crystal  functional  unrelaxed work of separation [J/m²]
SnSe2 monolayer/graphite  ML-r2SCAN+rVV10  0.29
phosphorene monolayer/Ca2N  ML-r2SCAN+rVV10  1.83
monolayer WSSe (S side down) on Sb(0001)  ML-r2SCAN+rVV10  0.25
ZrS3 monolayer/HfN(100)  ML-r2SCAN+rVV10  3.63
α-In2Se3 monolayer (tetrahedral In down)/Pd(100)  ML-r2SCAN+rVV10  1.85
WSe2 monolayer/RuO2(110)  ML-r2SCAN+rVV10  0.42
Bi2Se3 monolayer/Tl(0001)  ML-r2SCAN+rVV10  0.52
BiOBr monolayer/AuAl2(111)  ML-r2SCAN+rVV10  0.33
Sb2Te3 monolayer/Cr(100)  ML-r2SCAN+rVV10  4.48
HfS2 monolayer/Sn(100)  ML-r2SCAN+rVV10  0.40
SnO monolayer/Ti(0001)  ML-r2SCAN+rVV10  1.74
WSSe monolayer (S side down)/Ti3C2Cl2  ML-r2SCAN+rVV10  0.29